Estimates, from a fitted model

# ML-estimated shear modulus [GPa]
Cu2SiO4 (space group Pnma), 52
Si0.98Ge0.02C1.017B0.015, 181
AlAsS4, 11.7
VCu3, 56
TiGe, 77
HoFe6N6, 84
DyCdAgAs2, 33.5
Cr0.75Ta0.25C0.98, 172
MnCo, 91
Mg2Ge0.44Sn0.55P0.006Bi0.004, 38.0
KN10, 8.3
Tb(CoO2)3, 76
CBr0.8I3.2, 5.2
Si0.56Ge0.44 (space group Fd-3m), 62
Co7N3, 76
GdF2, 35.0